1. rhombohedral NiMn₁₁Ge₄ (R3m, No. 160): ML-DFT (r2SCAN) estimated Eg 0.00 eV
2. hexagonal SrTe (P6₃mc, No. 186), silver substitutional on strontium (AgSr), defect formation energy minimized over growth conditions: ML-r2SCAN+rVV10 with HSE06 band edges (remark: further charges may be stable) formation energy with the Fermi level at midgap 0.72 eV